Estimated by a model fitted to DFT

When silver replacing silicon paired with vanadium replacing silicon in 4H-CSi is calculated with estimated HSE06 (remark: shallow levels aren't counted), the transition level above valence band (+1/0) is 0.41 eV. We ran ML-estimated HSE06 on a Si_Hf-Cᵢ pair in baddeleyite-type HfO₂ and found that its binding energy (positive if they attract) (Fermi level at the host's own trapped hole's level) is 1.71 eV.